A fitted model's guesses for real and hypothetical materials.

Crystal  Space group  Case  Method  Remark  Result
Y<sub>2</sub>Ta<sub>4</sub>Nb<sub>2</sub>AgGe<sub>4</sub>  #156  -  ML-r2SCAN  -  predicted band gap 0.00 eV
AgInMo<sub>2</sub>O<sub>8</sub>  #13  V<sub>O</sub>  ML-r2SCAN with HSE06 band edges  further charges may be stable  transition level above valence band (0/-1) 2.53 eV
monolayer BiOBr on Al(111)  -  -  ML-r2SCAN+rVV10  -  unrelaxed work of separation 0.29 J/m²
glassy Si<sub>0.84</sub>Mg<sub>0.16</sub>O<sub>1.479</sub>N<sub>0.241</sub>  -  -  ML-r2SCAN  a learned potential made the glass  static dielectric constant 5.38
Ti2Ge3Si  Pmma  -  ML-r2SCAN  -  energy of formation -0.42 eV/atom
RbBa2Au4  I4/mmm  (112) surface  ML-r2SCAN  -  work function 2.31 eV
Fe<sub>2</sub>WO<sub>6</sub>  #60  -  ML-r2SCAN+U  without LO-TO splitting  top optical phonon 860 cm-1
YNi<sub>4</sub>CuSn<sub>2</sub>  #166  -  ML-r2SCAN  -  plasma frequency 4.76 eV
Sr<sub>2</sub>TiO<sub>4</sub>  #139  Al<sub>Ti</sub>, at the chemical potential limit most favorable to the defect  ML-r2SCAN with HSE06 band edges  further charges may be stable  formation energy with Fermi level in mid gap -0.26 eV
junction between KTaO<sub>3</sub> and SrTi<sub>0.5</sub>Sn<sub>0.5</sub>O<sub>3</sub> grown on CaHf<sub>0.75</sub>Ge<sub>0.25</sub>O<sub>3</sub>(001)  -  -  an ML model of a dielectric-dependent hybrid with spin–orbit coupling  this method failed a lab check  hole barrier from the first layer into the second 0.11 eV
(001) Ir<sub>2</sub>PtSi<sub>6</sub> surface  #71  -  an ML model of the study of adsorption in HSE06 (starting from r2SCAN's structures)  -  adsorption energy of S by HSE06 -0.72 eV
Cu2ZnSnSeS3  P1  Cr on Sn's site, in the growth that favours it most  ML-r2SCAN with HSE06 band edges  further charges may be stable  formation energy with Fermi level in mid gap 1.14 eV
1L-PbI<sub>2</sub> contacted by Pb(111)  -  -  ML-r2SCAN+rVV10 with HSE06 band edges  this method failed a lab check  electron barrier -0.30 eV
AgAlS<sub>2</sub>  #122  Sn<sub>Ag</sub>  ML-HSE06  further charges may be stable  transition level above valence band (+1/0) 2.39 eV
P-6m2 NbN(10-10) on Fm-3m LiI(111), fit 2  -  -  ML-r2SCAN+rVV10 with HSE06 band edges  this method failed a lab check  electron barrier 4.44 eV
Sr  P63/mmc  dilute Nb solute  ML-r2SCAN  -  heat of solution from its element 1.87 eV